Calculated results with some random noise added

| Formula | Space group | Case | Theory | Remark | Result |
|---|---|---|---|---|---|
| GeO2 | P42/mnm | Ga migration by the vacancy mechanism, rutile, on Ge's site, paired with a vacancy of Ge, charge -5 | approximate HSE06 | The guest and the vacancy have formal charges of one sign, so they may repel, and be kept together only by the definition | activation energy for migration (along [1 -1 0]) 2.77 eV |
| C54 TiSi2 | - | Ta_Ti–V_Ti pair | approximate r2SCAN | - | diffusion barrier (in all three dimensions) 5.06 eV |